Neural-network predictions for real and hypothetical materials (not calculations):

We ran ML-r2SCAN+rVV10 on GaNi₂Se₄ in #12 and found that its wavelength at the reflectance minimum is 474 nm.

When La₂Rh₂In in #71 is calculated with ML-DFT-r2SCAN, the wavelength at the reflectance minimum is 561 nm.

We ran ML-r2SCAN+rVV10 on La₅Bi₄W in #87 and found that its wavelength at the reflectance minimum is 558 nm.

We ran ML-DFT-r2SCAN on SrPtAs2 in I-4m2 and found that its wavelength at the reflectance minimum is 504 nm.